Ba0.5Pb0.5Hf0.25Ti0.75O3/BiSc0.75In0.25O3 heterojunction, (001) orientation, at the in-plane lattice constant of Ba0.5Pb0.5ZrO3
functional: an ML model of a dielectric-dependent hybrid with spin–orbit coupling
remark: this method failed a lab check
VBM of Ba0.5Pb0.5Hf0.25Ti0.75O3 relative to BiSc0.75In0.25O3: -0.09 eV